Estimated by a model fitted to DFT

formula; symmetry; system; functional; remark; result
wurtzite aluminium nitride; -; Fe_Al-Ti_Al; estimated HSE; -; Eb (positive if bound) for (Fe_Al-Ti_Al)^{+1} from Fe_Al^{0} + Ti_Al^{+1} 0.05 eV
2H-tungsten(IV) selenide; -; Fe_W-Va_Se; ML-predicted HSE; shallow levels aren't counted; E(-1/-2) - E_VBM 1.07 eV
2H-tungsten(IV) sulfide; P6_3/mmc, hexagonal; Cl_S-F_S; ML-predicted HSE; -; Eb (positive if bound) for (Cl_S-F_S)^{0} from Cl_S^{0} + F_S^{0} 0.68 eV
2H-molybdenum(IV) sulfide; -; O_S-Na_i; surrogate HSE; -; Eb (positive if bound) for EF = Ev + Eg/2 0.1 eV